# Properties predicted by machine learning for real and hypothetical materials

We ran ML-r²SCAN+rVV10 with HSE06 band edges on P3̄m1 CaMg₂Bi₂(0001) grown on R3̄m NaHoS₂(0001) (remark: 4f levels left out) and found that its valence band discontinuity ΔEv (positive if higher in CaMg₂Bi₂) is 3.0 eV.
We ran ML-RPBE on the (011) facet of YMn₆Ga₆ intermetallic (Imm2) and found that its C adsorption energy (RPBE) is 1.9 eV.
We ran ML-DFT (r2SCAN) on amorphous Sb₅₃Te₃₅S₁₂ (remark: a learned potential made the glass) and found that its static dielectric constant is 42.
We ran ML-DFT (r2SCAN) on the (201̄) facet of cobalt nickel platinum germanide (Co₄Ni₄PtGe) (Pm) and found that its E_vac − EF is 4.9 eV.